formula & symmetry & system & theory & remark & result \\
\hline
AuScO2 & P63/mmc & interstitial Zn & an ML model of the study of a defect (r2SCAN, against HSE06's band edges) & further charges may be stable & E$_{f}$(defect) at E$_{F}$ = (E$_{V}$ + E$_{C}$)/2 for the most favorable chemical potentials 4.11 eV \\
Al$_{16}$Ge$_{15}$Te & Pmmm & - & ML-r2SCAN, quasi-harmonic to first order & - & average linear CTE at 300 K (r2SCAN) 6.2 ppm/°C \\
β-Al$_{0.25}$In$_{0.5}$Ga$_{1.25}$O$_{3}$/β-(In$_{x}$Ga$_{1-x}$)$_{2}$O$_{3}$ (x = 0.25), coherently strained to ($\bar{2}$01)-oriented β-AlGaO$_{3}$ & - & - & an ML model of a dielectric-dependent hybrid + SOC & this method failed a lab check & conduction-band offset (β-In$_{0.5}$Ga$_{1.5}$O$_{3}$ minus β-Al$_{0.25}$In$_{0.5}$Ga$_{1.25}$O$_{3}$) -0.13 eV \\
Lu$_{2}$OS$_{2}$ & P2$_{1}$/c & F-for-S substitution, growth conditions most conducive to defect formation & ML-r2SCAN with HSE06 band edges & further charges may be stable & defect formation energy E^f for a mid-gap Fermi level 0.36 eV \\
Al$_{2}$RhSr & Cmcm & - & ML-r2SCAN meta-GGA & - & bulk elastic modulus 59 GPa \\
glassy Ge$_{39}$S$_{52}$Se$_{9}$ & - & - & ML-r2SCAN+rVV10 & a learned potential made the glass & density (d) 3.31 g/cm^3 \\
K3Ba12DyMn10Si2O33 & P21/c & (010) surface & ML-RPBE & - & E$_{ads}$ of CO (RPBE) -0.54 eV \\
ZrPtBa$_{3}$Se$_{3}$S$_{3}$ & Cc & - & ML-r2SCAN meta-GGA & - & ΔE$_{f}$ -1.88 eV atom⁻¹ \\
GeB$_{4}$O$_{7}$ & Pmn2$_{1}$ & - & ML-HSE06 hybrid DFT & - & high-frequency dielectric constant ε$_{∞}$ 3.40 \\
glassy As$_{11}$Ga$_{32}$S$_{37}$Te$_{20}$ & - & - & ML-r2SCAN+D3 & a learned potential made the glass & formation energy E$_{f}$ -0.41 eV atom⁻¹ \\
ReLa$_{2}$O$_{5}$ & P3m1 & - & ML-r2SCAN and HSE06 & - & high-frequency dielectric constant ε$_{∞}$ 4.81 \\
WNiSb & Pnma & - & ML-r2SCAN meta-GGA & - & bulk elastic modulus 163 GPa \\
As$_{2}$S$_{3}$ & P2$_{1}$/c & - & ML-r2SCAN meta-GGA & - & clamped-ion permittivity ε$_{∞}$ computed with the r2SCAN functional 6.74 \\
Cd$_{12}$Mg$_{17}$ & I$\bar{4}$3m & - & ML-r2SCAN meta-GGA & - & shear modulus 22.3 GPa \\
Pr(OH)2F & P21/m & - & ML-r2SCAN+rVV10 & - & bulk elastic modulus 72 GPa \\
Te & P3$_{1}$21 & substitutional N impurity & ML-DD-RSH-CAM & further charges may be stable & ε(0/1-) − E$_{v}$ 0.00 eV \\
La$_{5}$C$_{2}$N$_{6}$ & C2/m & (311) surface & ML-r2SCAN meta-GGA & - & work function φ 2.08 eV \\
GaAs$_{1-x}$Sb$_{x}$ (x = 0.125)/In$_{0.125}$Al$_{0.8125}$Ga$_{0.0625}$As$_{0.625}$P$_{0.25}$Sb$_{0.125}$, coherently strained to (001)-oriented AlAs$_{0.875}$Sb$_{0.125}$ & - & - & ML-HSE06 + SOC & this method failed a lab check & valence-band offset (GaAs$_{0.875}$Sb$_{0.125}$ minus In$_{0.125}$Al$_{0.8125}$Ga$_{0.0625}$As$_{0.625}$P$_{0.25}$Sb$_{0.125}$) 0.49 eV \\
ScAlSe3 & R-3 & neutral Sc vacancy, Sc-rich & ML-r2SCAN+rVV10 & - & energy of formation 7.16 eV \\
glassy SiAlSrO$_{x}$N$_{y}$ (Si:Al:Sr = 55:42:3, O:N = 80:20) & - & - & ML-r2SCAN meta-GGA & a learned potential made the glass & formation energy E$_{f}$ -2.58 eV atom⁻¹ \\
InLa$_{4}$Ge & C2/c & - & ML-r2SCAN+rVV10 & - & bulk elastic modulus 41.7 GPa \\
4H-SiC(000$\bar{1}$)/platinum silicide interface & - & - & ML-r2SCAN with HSE06 band edges & this method failed a lab check & n-type Schottky barrier 1.43 eV \\
Ba$_{2}$F$_{3}$IrB$_{4}$ & P$\bar{4}$m2 & - & ML-r2SCAN meta-GGA & - & estimated E$_{gap}$ 0.00 eV \\
amorphous Al69Mg17Si14 oxide & - & - & ML-r2SCAN meta-GGA & a learned potential made the glass & zero-frequency dielectric constant 8.0 \\
CoGaSn$_{2}$Sb$_{3}$ & Pmn2$_{1}$ & - & ML-r2SCAN+rVV10 & - & shear modulus 36.6 GPa \\
Zn2NF & Pna21 & (110) surface, from the bulk band edges & ML-HSE06 hybrid DFT & - & IP 6.49 eV \\
glassy Al$_{0.37}$Zr$_{0.32}$Si$_{0.31}$O$_{1.815}$ & - & - & ML-r2SCAN with HSE06's shift & a learned potential made the glass; this method failed a lab check & estimated band gap energy by the Tauc method 5.59 eV \\
Zr2Ni on ZnS(001) & - & - & ML-r2SCAN meta-GGA & - & interfacial energy σ -0.72 J m-2 \\
glassy AlSiO$_{x}$N$_{y}$ (Al:Si = 56:44, O:N = 52:48) & - & - & ML-r2SCAN+rVV10 & a learned potential made the glass & E-modulus 184 GPa \\
interface between platinum(111) and lanthanum oxide (0001) & - & - & ML-r2SCAN+rVV10 with HSE06 band edges & - & n-type Schottky barrier 3.19 eV \\
NbZrB$_{4}$ & Immm & (102) surface & ML-r2SCAN meta-GGA & - & work function φ 3.98 eV \\
MnTe$_{2}$S$_{6}$ & C2/m & - & ML-r2SCAN+rVV10 & - & electron effective mass 0.80 m_0 \\